Approximate values from a learned model for possibly hypothetical materials (not simulated directly):

[ML-r²SCAN+rVV10 with HSE06 band edges] Sr(111) on Ga2O3(100) (β-gallia structure): Schottky barrier height for electrons = -0.2 eV
[ML-r²SCAN+rVV10 with HSE06 band edges] Bi(0001)–orthorhombic perovskite-type LaScO3(010) interface: Schottky barrier height for electrons = 2.9 eV
[ML-r²SCAN+rVV10 with HSE06 band edges] Ti(0001)–SiO2(0001) (quartz type) interface: Schottky barrier height for electrons = 2.1 eV
[ML-r²SCAN+rVV10 with HSE06 band edges] Sn(100)–ZrO2(001) (tetragonal zirconia type) interface: Schottky barrier height for electrons = 1.1 eV
[ML-r²SCAN+rVV10 with HSE06 band edges] Al3Sc(111)–rock salt-type KBr(110) interface: Schottky barrier height for electrons = 2.1 eV
[ML-r²SCAN+rVV10 with HSE06 band edges] Pt(111) on ZrSiO4(100) (zircon structure): Schottky barrier height for electrons = 2.8 eV
[ML-r²SCAN+rVV10 with HSE06 band edges] Co(0001)–C(111) (diamond type) interface: Schottky barrier height for electrons = 3.9 eV
[ML-r²SCAN+rVV10 with HSE06 band edges] Fe(110) on Ga2O3(0001) (corundum structure): Schottky barrier height for electrons = 1.4 eV